Machine-learning estimates, not calculations

Within estimated HSE06 hybrid DFT, the (In_{Ge}–Te_{O}) defect complex in rutile GeO2 (P42/mnm) (remark: shallow levels aren't counted) is found to have a (+3/+5) level relative to the valence band maximum of 0.36 eV.
The (Mn_{Al}–Zr_{Al}) defect complex in alpha-Al2O3 (R-3c) was studied in ML-HSE06 hybrid DFT (remark: shallow levels aren't counted), where its (+1/+2) level relative to the valence band maximum equals 1.72 eV.
Within estimated HSE06 hybrid DFT, the (Be_{Zr}–Hf_{Zr}) defect complex in monoclinic O2Zr (remark: shallow levels aren't counted) is found to have a (−2/0) level relative to the valence band maximum of 1.41 eV.
La on Hf's site next to W on Hf's site in HfSiO4 (I41/amd) was studied in estimated HSE06 hybrid DFT (remark: shallow levels aren't counted), where its (−4/−3) level relative to the valence band maximum equals 6.7 eV.
The (Si_{Ga}–Be_{i}) defect complex in monoclinic Ga2O3 was studied in ML-estimated HSE06 hybrid DFT (remark: shallow levels aren't counted), where its (+1/+3) level relative to the valence band maximum equals 3.75 eV.
Within estimated HSE06 hybrid DFT, Ca on Cu's site next to Si on O's site in Cu2O (Pn-3m) (remark: shallow levels aren't counted) is found to have a (−1/+1) level relative to the valence band maximum of 1.78 eV.
The (Cl_{O}–Co_{i}) defect complex in anatase O2Ti (I41/amd) was studied in ML-predicted HSE06 hybrid DFT (remark: shallow levels aren't counted), where its (+6/+7) level relative to the valence band maximum equals 0.3 eV.
Within ML-predicted HSE06 hybrid DFT, the lithium interstitial adjacent to the vanadium interstitial in h-BN (remark: shallow levels aren't counted) is found to have a (+1/+2) level relative to the valence band maximum of 2.5 eV.
Within ML-predicted HSE06 hybrid DFT, the (Lu_{Si}–Sn_{Si}) defect complex in N2OSi2 (Cmc21) (remark: shallow levels aren't counted) is found to have a (−2/−1) level relative to the valence band maximum of 5.83 eV.
Within ML-predicted HSE06 hybrid DFT, the (N_{Si}–Ti_{Si}) defect complex in 4H-CSi (P63mc) (remark: shallow levels aren't counted) is found to have a (0/+1) level relative to the valence band maximum of 1.83 eV.
Br on Te's site next to Sc on Zn's site in ZnTe (F-43m) was studied in ML-predicted HSE06 hybrid DFT (remark: shallow levels aren't counted), where its (0/+2) level relative to the valence band maximum equals 1.5 eV.
Copper replacing hafnium adjacent to the vanadium interstitial in baddeleyite-type HfO2 was studied in surrogate HSE06 hybrid DFT (remark: shallow levels aren't counted), where its (−4/−3) level relative to the valence band maximum equals 5.64 eV.